A fitted model's guesses for possibly hypothetical materials (not first-principles results):

ML-r²SCAN predicts that tetragonal AuBaInPd₂ (I4mm) has a ħω_p of 4.18 eV. ML-r²SCAN+U predicts that orthorhombic LaMn₂O₁₂Pd₂ScSr₂ (Imm2) has a ħω_p of 1.51 eV. ML-r²SCAN gives orthorhombic CGaZr₃ (Cmmm) a ħω_p of 3.37 eV. ML-r²SCAN gives monoclinic Al₃Ca₃Ga (C2/m) a ħω_p of 2.96 eV. ML-r²SCAN predicts that orthorhombic B₆Sc₃Si (Imma) has a ħω_p of 3.55 eV. ML-r²SCAN predicts that CaNi4Cu (C2/m) has a ħω_p of 3.61 eV. ML-r²SCAN predicts that SrNiGe2 (R-3m) has a ħω_p of 4.47 eV. ML-r²SCAN predicts that monoclinic AlInPt₃ (P2₁/m) has a ħω_p of 4.91 eV. ML-r²SCAN gives tetragonal BaCu₄P₂Sb (P4/mmm) a ħω_p of 4.25 eV. ML-r²SCAN, from the Fermi surface gives tetragonal BrIr₄O₅Tl (P4/mmm) an average Drude plasma frequency of 3.15 eV. ML-r²SCAN gives CuAu2Al2 (Cmmm) a ħω_p of 6.93 eV. ML-r²SCAN predicts that Ti5Si2BiSb (Cmce) has a plasma energy ħω_p (r2SCAN) of 1.98 eV. ML-r²SCAN predicts that orthorhombic C₁₅Mo₁₀Ti₇ (Pmma) has a ħω_p of 2.99 eV. ML-r²SCAN+U predicts that monoclinic Mo₁₀O₃₀Rb₃ (C2/m) has a ħω_p of 1.57 eV. ML-r²SCAN gives V2Fe2Co4Ni9Pt5 (P4/mmm) a ħω_p of 3.47 eV. ML-r²SCAN gives FeAgSi4 (I4/mcm) a ħω_p of 2.90 eV. ML-r²SCAN+rVV10 gives orthorhombic Al₃BBr₂₃Sm₁₆ (Pca2₁) a ħω_p of 0.92 eV. ML-r²SCAN gives monoclinic Cu₆GaPd₂ (C2/m) a ħω_p of 6.63 eV. ML-r²SCAN predicts that monoclinic Sr₂ZnZr₂ (C2/m) has a ħω_p of 1.83 eV. ML-r²SCAN gives tetragonal Au₂CuIr₃Pd₁₂ (I4/mmm) a ħω_p of 4.36 eV. ML-r²SCAN gives trigonal Ga₄La₆Ni₁₅Ru₅Sc₁₈ (P3̄m1) a ħω_p of 2.02 eV. ML-r²SCAN gives rhombohedral Ba₂CaY₉ (R3m) a ħω_p of 1.33 eV. ML-r²SCAN gives orthorhombic Al₁₃InIr₄RhSc₆ (Pbam) a ħω_p of 2.72 eV. ML-r²SCAN gives tetragonal EuGa₄In₈ (I4/mmm) a ħω_p of 5.38 eV.